Estimates only: a machine-learned model predicted what each named method would give, and no value below is a calculation or measurement. Some random noise has been added.

The ML-r2SCAN prediction for the segregation energy (energy change on moving the dopant from inside the semiconductor to its most stable interface site) of a single Ge atom replacing Si placed at the BaGe6-on-Si(110) interface (remark: an idealized interface) is -0.07 eV.
In the ML-r2SCAN description of Au on Si(001) with Pd at an interstitial site at the interface (remark: an idealized interface), the interface segregation energy (lowest-energy interface site minus semiconductor bulk site) is -1.2 eV.
The entry for the B_i defect at the interface of Si(110) with an overlayer of NiB (remark: an idealized interface) records the ML-r2SCAN segregation energy (energy change on moving the dopant from inside the semiconductor to its most stable interface site) as about -3.8 eV.
The table lists the ML-r2SCAN segregation energy (energy change on moving the dopant from inside the semiconductor to its most stable interface site) for interstitial C placed at the Ru-on-Ge(110) interface (remark: an idealized interface) as about -3.4 eV.
We report the ML-r2SCAN bulk-to-interface transfer energy (dopant energy at the best interface site minus that in the semiconductor) for a single S interstitial at an interface site in the TiCu2Al (relaxed from COD 1541231)/Si(111) stack (remark: an idealized interface) as -2.3 eV.
The predicted interface segregation energy (referenced to the dopant inside the semiconductor, negative if the best interface site attracts it) for an extra Co atom between lattice sites where Nb3Ir meets Si(111) (remark: an idealized interface), using ML-r2SCAN, is -1.9 eV.
According to ML-r2SCAN, the segregation energy per atom (most stable interface position minus a position inside the semiconductor) for the B_Si substitutional defect where amorphous ZrO1.71N0.19 meets SiGe3(001) (remark: an idealized interface; a learned potential made the glass) equals -0.6 eV.
The minimum segregation energy (interface minus semiconductor interior, at the most favourable site) that ML-r2SCAN assigns to the O_i defect at the interface between amorphous B0.9Hf0.1O1.55 and Si(001) (remark: an idealized interface; a learned potential made the glass) is -1.03 eV.
The segregation energy (final minus initial energy as the dopant leaves the semiconductor interior for the best interface site) for an interstitial Co atom at an interface site in the IrGe/Ge(110) stack (remark: an idealized interface), according to ML-r2SCAN, is -2.31 eV.
Note that the ML-r2SCAN segregation energy (energy change on moving the dopant from inside the semiconductor to its most stable interface site) for a single S interstitial at the interface between BaSi (relaxed from COD 2311051) and Ge(111) (remark: an idealized interface) is -3.0 eV.
At the ML-r2SCAN level, the segregation energy (minimum dopant energy over interface sites minus its energy within the semiconductor) for interstitial Al at the interface of SiGe(001) with an overlayer of Hf5Ge3 (remark: an idealized interface) is -3.1 eV.
The solute segregation energy (energy with the dopant at its preferred interface site less that with it in the semiconductor) that ML-r2SCAN assigns to a single Nb interstitial at the Mo8P5/Si(111) interface (remark: an idealized interface) is -2.4 eV.
This section concerns As at a site normally held by Si at the interface between NiGa and SiGe(001) (remark: an idealized interface), whose dopant segregation energy in ML-r2SCAN is about -0.7 eV.
For a system consisting of an interface between HfNi2Si2 and Si(001) containing substitutional Zn on the Si site (remark: an idealized interface), the ML-r2SCAN interface segregation energy (lowest-energy interface site minus semiconductor bulk site) is -2.15 eV.
The predicted interface segregation energy (referenced to the dopant inside the semiconductor, negative if the best interface site attracts it) for Si on the Ge sublattice where ZrGe2 meets Ge(111) (remark: an idealized interface), using ML-r2SCAN, is 0.0 eV.
